## Ca5As2 in P-1, triclinic
ML-r2SCAN+rVV10 results
K0: 33.4 GPa

## Mg2ScCo3 in P63/mmc, hexagonal
ML-r2SCAN results
K0: 92 GPa

## Si4(P2Se6)3 in P21/c
ML-r2SCAN+rVV10 results
K0: 17.5 GPa

## CaZn24Cd8Te32PtS2 in C2/c, monoclinic
ML-r2SCAN+rVV10 results
K0: 48.7 GPa